Properties predicted by machine learning (not first-principles results):

CuW$_2$O$_7$ (space group P2/c, #13)
functional: ML-DFT-r2SCAN
splitting between the lowest CB and the next like-spin CB: 0.01 eV

Zn16H26Cu2V4O12 (space group P-1)
functional: ML-r²SCAN+rVV10
splitting between the lowest CB and the next like-spin CB: 0.28 eV

Ba$_3$Ho$_2$Cu$_2$TiO$_{10}$ (space group C2/c, #15)
functional: ML-DFT-r2SCAN
splitting between the lowest CB and the next like-spin CB: 0.01 eV

Ca$_2$YOsO$_6$ (space group P2$_1$/c, #14)
functional: ML-DFT-r2SCAN
splitting between the lowest CB and the next like-spin CB: 0.26 eV

C$_4$H$_{12}$CoO$_9$ (space group Cc, #9)
functional: ML-r²SCAN+U
splitting between the lowest CB and the next like-spin CB: 0.01 eV

N20H14CuO10 (space group P-1)
functional: ML-r²SCAN+rVV10
splitting between the lowest CB and the next like-spin CB: 1.02 eV

Cs$_4$Ce$_3$YS$_8$ (space group R-3m, #166)
functional: ML-DFT-r2SCAN
splitting between the lowest CB and the next like-spin CB: 0.05 eV

HgVI$_4$ (space group C2/m, #12)
functional: ML-r²SCAN+U+rVV10
splitting between the lowest CB and the next like-spin CB: 0.40 eV

RuCsBr2F8 (space group C2/m, #12)
functional: ML-r²SCAN+rVV10
splitting between the lowest CB and the next like-spin CB: 0.09 eV

C$_{12}$H$_8$I$_2$MnB$_4$ (space group P2$_1$/c, #14)
functional: ML-r²SCAN+rVV10
splitting between the lowest CB and the next like-spin CB: 0.00 eV

FeSiSb$_4$Te$_4$S$_5$ (space group C2/m, #12)
functional: ML-r²SCAN+rVV10
splitting between the lowest CB and the next like-spin CB: 0.17 eV

NpIrO$_4$(OH)$_2$ (space group Pcca, #54)
functional: ML-DFT-r2SCAN
splitting between the lowest CB and the next like-spin CB: 0.01 eV

LiCaVO$_4$ (space group I-4, #82)
functional: ML-DFT-r2SCAN
splitting between the lowest CB and the next like-spin CB: 0.04 eV

Ra$_5$Co$_5$O$_{14}$ (space group C2, #5)
functional: ML-r²SCAN+U
splitting between the lowest CB and the next like-spin CB: 0.03 eV

CsCe$_2$CuS$_4$ (space group Cmcm, #63)
functional: ML-r²SCAN+rVV10
splitting between the lowest CB and the next like-spin CB: 0.04 eV

C34H30Mo2NiO12 (space group P-1)
functional: ML-r²SCAN+rVV10
splitting between the lowest CB and the next like-spin CB: 0.06 eV

BaGd2PtO5 (space group P4/mbm)
functional: ML-DFT-r2SCAN
splitting between the lowest CB and the next like-spin CB: 0.10 eV

RaFeN$_2$ (space group Cmce, #64)
functional: ML-DFT-r2SCAN
splitting between the lowest CB and the next like-spin CB: 0.03 eV

Eu$_2$H$_3$Cl (space group P-3m1, #164)
functional: ML-DFT-r2SCAN
splitting between the lowest CB and the next like-spin CB: 0.44 eV

Ra$_2$CoNbO$_6$ (space group C2/m, #12)
functional: ML-r²SCAN+U
splitting between the lowest CB and the next like-spin CB: 0.03 eV

BiRuF$_6$ (space group R-3, #148)
functional: ML-DFT-r2SCAN
splitting between the lowest CB and the next like-spin CB: 1.30 eV

Rb2LiNpCl6 (space group Fm-3m)
functional: ML-r²SCAN+rVV10
splitting between the lowest CB and the next like-spin CB: 0.03 eV

K2Mn3Te4 (space group Ibam)
functional: ML-r²SCAN+rVV10
splitting between the lowest CB and the next like-spin CB: 0.00 eV

Ge$_{34}$H$_{30}$N$_2$NiO$_{12}$ (space group P-1, #2)
functional: ML-r²SCAN+rVV10
splitting between the lowest CB and the next like-spin CB: 0.11 eV